Surrogate-model predictions for real and hypothetical materials (not first-principles results).

* I in Ni at 850 K: ML-r2SCAN segregation free energy at grain boundaries (ΔF_seg) -1.30 eV
* (TiO2)0.576(Al2O3)0.176(HfO2)0.247 glass: ML-r2SCAN (remark: a learned potential made the glass) static relative permittivity 19.7
* Ni2MgF6 in P-31m: ML-r2SCAN+U enthalpy of formation -2.79 eV/atom
* V4Ti3N8 in Cmce, neutral N monovacancy, N-rich regime: ML-r2SCAN ΔEf 1.59 eV
* amorphous Si33Ta31Al28Ti8 oxide: ML-HSE06 (remark: a learned potential made the glass) predicted gap with tail states 4.61 eV
* junction between Ge0.53125Si0.46875 and Ge0.34375Si0.65625 on Si(001): ML-HSE06 + SOC (remark: this method failed a lab check) VBO (Si0.46875Ge0.53125 relative to Si0.65625Ge0.34375) 0.19 eV
* PdCu3 on In2AsP(001): ML-r2SCAN with HSE06 band edges (remark: this method failed a lab check) n-type SBH 0.01 eV
* Y3CrSe6 in P21/c, (111) surface: ML-r2SCAN E_vac − E_VBM 5.61 eV
* ordered Mg0.9375Zn0.0625SnP2 in I-4: ML-r2SCAN (remark: without LO-TO splitting) highest Γ-point phonon frequency 376 cm^-1
* Nb4Ir4Ga7 in I4/mmm: ML-r2SCAN, quasi-harmonic to first order average linear CTE at 300 K (r2SCAN) 8.6 ×10⁻⁶ K⁻¹
* (0001) AlBa3P3 surface in P63/m: ML-r2SCAN E_vac − E_VBM 3.37 eV
* Fd-3m CoCr2O4(110)/Cmc21 Si2N2O(010) interface, coincidence cell 4: ML-r2SCAN+rVV10 (remark: this method failed a lab check) separation work 2.57 J m-2